La3C (Fddd, #70) by ML-r2SCAN meta-GGA -> energy of formation -0.13 eV/atom
CuZn2BiS4 (I-42m, #121), neutral copper monovacancy, Cu-rich growth conditions by ML-r2SCAN meta-GGA -> defect formation energy 0.61 eV
Mn4Sb3Se (P-3m1) by ML-r²SCAN+rVV10 -> energy of formation -0.34 eV/atom
film of GdSb (100) on PtS (112) by ML-r²SCAN+rVV10 with HSE06 band edges (remark: this method failed a lab check; 4f levels left out) -> electron barrier 0.68 eV
Ti3Mo2Zn (Pmm2, #25) by ML-r2SCAN meta-GGA -> energy of formation -0.11 eV/atom
ordered Cs0.5Na0.5Li2AlO3 (P-1, #2) by ML-r2SCAN meta-GGA -> shear modulus 41.5 GPa
film of Ca (111) on CoSi2 (110) (fluorite type) by ML-r²SCAN+rVV10 (remark: this method failed a lab check) -> work of separation 2.66 J/m²
a-Si–Ti–Sr–O–N (16.7 at.% Si, 12.1 at.% Ti, 9.1 at.% Sr, 52.8 at.% O and 9.3 at.% N) by an ML model of a learned potential -> density 3.51 g/cm³
La3MgIr2 (Ibam, #72) by ML-r2SCAN meta-GGA -> predicted band gap 0.00 eV
Y9Zn4Ga15GeO42 (Pm, #6) by ML-r2SCAN meta-GGA -> predicted band gap 3.53 eV
amorphous SiO2–HfO2 dielectric stack incorporating a layer of Ag–Rb–O with cation fractions of 50% Ag and 50% Rb by ML-r2SCAN meta-GGA (remark: a learned potential made the glass; this method failed a lab check; the HfO2 is largely crystalline) -> threshold shift -1.546 V
a-GeSiS (atomic ratio Ge:Si:S = 36:9:55) by ML-HSE06 hybrid DFT (remark: a learned potential made the glass) -> predicted gap without tail states 2.46 eV
film of HfB2 (11-20) on NaI (100) by ML-r²SCAN+rVV10 with HSE06 band edges (remark: this method failed a lab check) -> electron barrier 1.86 eV
HoD3-type YH3(0001) surface by ML-r2SCAN meta-GGA -> surface energy 0.61 J/m2
LuCu2ScO4 (P-3m1, #164) by ML-r²SCAN+U -> shear modulus 42.7 GPa
Sr2GeO4 (P21/c, #14), titanium dopant on a germanium site by ML-r²SCAN with HSE06 band edges (remark: further charges may be stable) -> transition level above valence band (+1/0) 0.97 eV
Li2Al2W3TeO16 (P2, #3), neutral oxygen monovacancy, O-rich growth conditions by ML-r2SCAN meta-GGA -> defect formation energy 1.87 eV
La2UNb2GaF18 (P-1) by ML-r²SCAN+U -> hole mass 29.2 m_e
KNb0.25Ta0.75O3/LaAlO3 heterojunction, coherently strained to (001)-oriented NaTa0.25Nb0.75O3 by an ML model of a dielectric-dependent hybrid + SOC (remark: this method failed a lab check) -> electron barrier from the first layer into the second 2.09 eV
Ba3Ca2Si2N6 (C2/c), Li on Ca's site by ML-r²SCAN with HSE06 band edges (remark: further charges may be stable) -> transition level above valence band (0/-1) 0.48 eV
MoO3 (P4/nmm), (001) surface by ML-r²SCAN+rVV10 -> surface energy 0.31 J/m2
Sb (R-3m, #166), dilute Mn dopant by ML-r²SCAN+rVV10 -> heat of solution from its element 0.63 eV
Fe23C6 (C2/m) by ML-r2SCAN meta-GGA (remark: without LO-TO splitting) -> top optical phonon 672 cm-1
Sc3PS2 (P-3m1), (01-12) surface by ML-r²SCAN+rVV10 -> work function 3.04 eV
film of Ga (010) on YAlO3 (010) (orthorhombic perovskite type) by ML-r²SCAN+rVV10 with HSE06 band edges -> electron barrier 3.59 eV
Ag/GaSb (001) interface by ML-r2SCAN meta-GGA -> interface energy 0.67 J/m²
FeCl4 (P21/c), at 300 K by ML-r²SCAN+U+rVV10 -> isotopically pure lattice thermal conductivity 0.67 W/(m K)
AlAs0.5Sb0.5/In0.875Al0.125As0.8125P0.1875 on Al0.625Ga0.375As(001) by ML-HSE06 + SOC (remark: this method failed a lab check) -> electron barrier from the first layer into the second -0.42 eV
Ag, dilute P dopant by ML-r2SCAN meta-GGA -> heat of solution from its element 0.77 eV
SnTe (100) deposited on AgTaF6 (102) by ML-r²SCAN+rVV10 with HSE06 band edges -> valence offset (film less substrate) 3.24 eV
YAl5 (P63/mmc) by ML-r2SCAN meta-GGA -> predicted band gap 0.00 eV
BiSbSe3 (P2/m, #10), bismuth-on-antimony antisite defect, in the growth environment that most promotes this defect by ML-r²SCAN+rVV10 with HSE06 band edges (remark: further charges may be stable) -> formation energy with Fermi level in mid gap -0.04 eV